Estimates, from a fitted model

For each compound: ML-estimated volume per atom [Å³]; ML-estimated Debye temperature [K]; ML-estimated rigidity modulus [GPa]; ML-estimated total thermal conductivity [W/(cm K)]; ML-estimated formation enthalpy [eV/atom]
Fe2AsH8NO3 [P21] | 9.6, 350, 17.2, 0.0169, -0.74
YbZn13 | 15.9, 330, 48.3, 0.366, -0.19
KSr7Si3O12F3 | 14.6, 430, 43.5, 0.0147, -3.44
K2OsS2Cl4 | 26, 170, 8.5, 0.0107, -1.20
Rb2Ca9Co3Ge3N33 | 14.9, 390, 28.4, 0.0307, -0.32
Lu2Se3O9 | 15.2, 240, 18.9, 0.0217, -2.05
RbS2O4NF2 | 16.3, 200, 7.0, 0.0093, -1.39
orthorhombic Li3SrTa4BiO14 [P212121] | 12.1, 420, 67, 0.0131, -2.80
RbDy0.75Tm0.25S2 | 27, 260, 29.0, 0.0205, -2.12
EuIn12 | 27, 140, 12.8, 0.152, -0.18
YbAgP2 | 18.5, 270, 39.4, 0.091, -0.75
tetragonal Al1.96Cr0.04TeO6 [P42/mnm] | 9.5, 800, 146, 0.243, -2.48
BaCeSr2S6 | 26, 250, 23.5, 0.0116, -2.12
Li6RhC6BrN2O2 | 14.2, 340, 17.0, 0.0262, -0.80
BaZrTi2O7 | 12.9, 480, 68, 0.0146, -3.47
Cs2BiCl5O20 | 16.4, 210, 10.0, 0.0097, -0.44
La3K3Y4S12 | 27, 270, 24.4, 0.0153, -2.26
Ta9Ge8Rh2 [Pnma] | 16.1, 330, 89, 0.055, -0.44
TiAl4Ir2 [P4/ncc] | 15.0, 400, 88, 0.148, -0.85
YCsV2O7 | 17.3, 310, 24.0, 0.0195, -2.81
monoclinic FeSb2Se4Br [C2/m] | 26, 170, 12.7, 0.0099, -0.36
Ca4SbPO | 24, 370, 39.5, 0.0178, -1.83
Na2MoSe3P2O15 | 13.7, 340, 22.4, 0.0169, -1.74
Pr2AgO4 | 14.8, 340, 53, 0.073, -2.74